Q: What does ML-r2SCAN meta-GGA give for Sr10TeP5Br2Cl (space group Pmn21)?
A: The predicted energy gap is 1.72 eV.

Task: estimate the ML-r2SCAN meta-GGA result for Cs4TlF5 (space group I4) (remark: without LO-TO splitting).
Answer: highest phonon wavenumber at q = 0 (without LO–TO splitting) 255 1/cm

Task: estimate the ML-r²SCAN, quasi-harmonic to first order result for tetragonal CoPt₂Cu (space group P4/mmm).
Answer: r2SCAN-calculated average linear thermal expansivity at T = 300 K 11.4 ppm/K

Task: estimate the ML-r2SCAN meta-GGA result for the (30-1) surface of Ti2NiP (space group P21/m).
Answer: surface formation energy 1.94 J/m²

Task: estimate the ML model of the study of adsorption in HSE06 (starting from r²SCAN's structures) result for a tetragonal CuGa₃N₂Te₂(1 0 2) slab (space group P4̄m2).
Answer: energy of hydrogen adsorption with the Heyd–Scuseria–Ernzerhof (HSE06) functional -0.62 eV

Task: estimate the ML-r2SCAN meta-GGA result for cubic LuNiSb (space group F4̄3m).
Answer: average linear thermal expansion coefficient at 300 K 10.5 ppm/K

Q: What does ML-r2SCAN meta-GGA give for orthorhombic Ta₄W₃Ru (space group Pmmm)?
A: The predicted energy gap is 0.00 eV.

Q: What does ML-r²SCAN+U give for monoclinic SrZnFe₅O₈ (space group P2₁/m)?
A: The formation energy from the elements is -1.81 eV atom⁻¹.

Q: What does ML-r²SCAN+rVV10 give for Lu₀.₉₂Hf₀.₀₈O₁.₅₄ glass (remark: a learned potential made the glass)?
A: The density is 9.32 g cm⁻³.

Task: estimate the ML-r2SCAN meta-GGA result for Ti3Mn12VRu16 (space group Pmmm).
Answer: formation energy from the elements -0.30 eV atom⁻¹

Q: What does an ML model of the study of adsorption in HSE06+D4 (starting from r²SCAN's structures) give for a cubic MgS(1 0 0) slab (space group Fm3̄m)?
A: The energy of adsorption of OH from the D4-corrected HSE06 hybrid functional is 1.53 eV.

Task: estimate the ML-r2SCAN meta-GGA result for an amorphous SiO₂/HfO₂ gate stack with 75% Be–25% Pm oxide dipole layer (remark: a learned potential made the glass; this method failed a lab check; the HfO2 is largely crystalline).
Answer: threshold voltage shift ΔV_th -0.128 V

Task: estimate the ML-r²SCAN+rVV10 result for monoclinic Ba₈Rh₂Co (space group C2/m).
Answer: predicted energy gap 0.00 eV

Task: estimate the ML-HSE06+SOC result for the AlP₀.₂₅As₀.₇₅/Al₀.₁₈₇₅Ga₀.₈₁₂₅As₀.₇₅P₀.₂₅ heterojunction grown on AlAs₀.₇₅P₀.₂₅(001) (remark: this method failed a lab check).
Answer: ΔE_v (first layer relative to the second layer) -0.48 eV

Q: What does ML-r2SCAN meta-GGA give for Ru2P on GaN(0001)?
A: The interfacial energy is 1.72 J/m².

Task: estimate the ML-HSE06 hybrid DFT result for a monoclinic CaMgF₄(0 1 1) slab (space group C2) (from the bulk band edges).
Answer: ionization energy 10.14 eV

Q: What does ML-r2SCAN meta-GGA give for a neutral missing molybdenum atom (VMo) in tetragonal CoTcMoN₃ (space group P4/mmm) (Mo-rich regime)?
A: The formation energy E_f is 2.59 eV.

Task: estimate the ML-r2SCAN meta-GGA result for the TaNi₃/AlGaSb₂(110) metal-semiconductor junction.
Answer: interfacial energy 0.75 J/m²

Q: What does ML-HSE06+SOC give for the CdTe/InAs heterojunction grown on GaSb(001) (remark: this method failed a lab check)?
A: The ΔE_v (first layer relative to the second layer) is 0.13 eV.

Task: estimate the ML-r2SCAN meta-GGA result for orthorhombic KBi(SO₄)Cl₂ (space group P2₁2₁2₁) (remark: without LO-TO splitting).
Answer: highest phonon wavenumber at q = 0 (without LO–TO splitting) 1179 1/cm

Q: What does ML-r2SCAN meta-GGA give for monoclinic AgPdP₂O₇ (space group C2)?
A: The hole mass is 4.1 m₀.

Q: What does ML-r2SCAN meta-GGA give for monoclinic KSrBi₂ (space group C2/m)?
A: The predicted energy gap is 0.00 eV.

Q: What does ML-r2SCAN meta-GGA give for a neutral N vacancy in Zn2SnGeN4 (space group Cmme) (N-rich)?
A: The formation energy E_f is 1.27 eV.

Q: What does ML-r²SCAN+rVV10 give for an Al₃Sc(111) coating on B-terminated Mo₂B(001) (remark: this method failed a lab check)?
A: The interfacial cleavage energy is 3.34 J/m².

Q: What does ML-r²SCAN+U give for MgF2 (space group P42/mnm)?
A: The bulk elastic modulus is 103 GPa.

Task: estimate the ML-RPBE result for the (010) surface of La9Hf2Mg4In12Mo18C18 (space group P-1).
Answer: CO adsorption energy (RPBE) -0.67 eV

Task: estimate the ML-HSE06+SOC result for In0.0625Al0.9375As0.8125P0.1875/Al0.8125Ga0.1875As0.5P0.5 on GaAs(110) (remark: this method failed a lab check).
Answer: ΔE_c (second layer relative to the first layer) -0.01 eV

Task: estimate the ML-r²SCAN+rVV10 result for K2NbBr6 (space group P4/mnc) (remark: without LO-TO splitting).
Answer: highest phonon wavenumber at q = 0 (without LO–TO splitting) 244 1/cm

Q: What does ML-r2SCAN meta-GGA give for a dilute Pt solute in Cr (space group Im-3m)?
A: The impurity solution energy relative to its pure element is -0.20 eV.

Task: estimate the ML-r²SCAN+rVV10 result for a Ta(110) coating on La₂SiO₅(100) (remark: this method failed a lab check).
Answer: interfacial cleavage energy 1.49 J/m²

Q: What does ML-RPBE give for a rhombohedral Ba₂Ag₁₇(011̄5) slab (space group R3̄m)?
A: The S adsorption energy (RPBE) is -1.30 eV.

Task: estimate the ML-r2SCAN meta-GGA result for Y3Pt7Si4 (space group C2/m).
Answer: modulus of rigidity (G) 67 GPa